Rough figures, taken from calculations and perturbed at random

With approximate HSE06, we obtain for Zr_Si-O_i in α-quartz silicon(IV) oxide (P3_221) an E_bind for Zr_Si[0] + O_i[0] -> (Zr_Si-O_i)[0] (isolated defects minus complex) of 0.02 eV.
With approximate HSE06, we obtain for Sn_Ga-v_N in gallium mononitride an E_bind for Fermi level at the conduction band minimum (isolated defects minus complex) of 1.25 eV.
Calculations on N_O-v_O in m-hafnium(IV) oxide with approximate HSE06 yield an E_bind for Fermi level at the conduction band minimum (isolated defects minus complex) of 0.19 eV.
With approximate HSE06, we obtain for F_O-v_Zr in monoclinic ordered Hf0.5Zr0.5O2 (Pc) (an ordered alloy) (remark: F_O–v_Zr can rearrange into a lower defect; v_Zr can rearrange into a lower defect) an E_bind for F_O[+] + v_Zr[2−] -> (F_O-v_Zr)[−] (isolated defects minus complex) of 0.92 eV.